Task: estimate the ML-r2SCAN result for the Ho-Ag-Ga compound Ho4Ag3Ga in I4/mmm.
Answer: elastic modulus c66 29 GPa

Q: What does ML-r2SCAN give for MoIrPd2 in P4/mmm?
A: The elastic modulus c66 is 131 GPa.

Task: estimate the ML-r2SCAN result for the Rh-Au-Cu compound RhAu6Cu in P4/mmm.
Answer: elastic modulus c66 38 GPa

Q: What does ML-r2SCAN+rVV10 give for the cerium rhodium gold silicide CeRhAuSi in Cmcm?
A: The elastic modulus c66 is 40 GPa.

Q: What does ML-r2SCAN give for the palladium zinc silicide Pd6ZnSi in I4/mmm?
A: The elastic modulus c66 is 66 GPa.

Task: estimate the ML-r2SCAN+rVV10 result for the palladium iridium telluride PdIrTe4 in P2/m.
Answer: elastic modulus c66 27 GPa

Q: What does ML-r2SCAN+rVV10 give for C2H4LiO5N in P21/c?
A: The elastic modulus c66 is 10 GPa.

Task: estimate the ML-r2SCAN result for Hf5In2Al in I4/mmm.
Answer: elastic modulus c66 66 GPa

Task: estimate the ML-r2SCAN result for Ca2FeCo2 in Immm.
Answer: elastic modulus c66 39 GPa

Task: estimate the ML-r2SCAN result for the Y-Pd-Ga-Sn compound Y2Pd3Ga4Sn in P-4m2.
Answer: elastic modulus c66 29 GPa

Task: estimate the ML-r2SCAN result for the Ca-Cu-In compound CaCuIn5 in P4/mmm.
Answer: elastic modulus c66 18 GPa

Q: What does ML-r2SCAN give for IrPd4Zn5 in P4/mmm?
A: The elastic modulus c66 is 84 GPa.

Q: What does ML-r2SCAN+rVV10 give for Be2AsBr in I-42d?
A: The elastic modulus c66 is 41 GPa.

Q: What does ML-r2SCAN give for Fe2MoPN in Cmcm?
A: The elastic modulus c66 is 114 GPa.

Q: What does ML-r2SCAN+rVV10 give for Ga3In3NbGeTe6 in Cmm2?
A: The elastic modulus c66 is 21 GPa.

Q: What does ML-r2SCAN give for the calcium ruthenium iridium boride CaRu2IrB2 in Cmmm?
A: The elastic modulus c66 is 107 GPa.